Machine-learning estimates, not calculations

The Co–N complex (Co_i–N_i) in 4H-silicon carbide was studied in ML-hybrid DFT (HSE06), where its complex binding energy for neutral pair from neutral constituents (> 0 is attractive) equals 2.37 eV.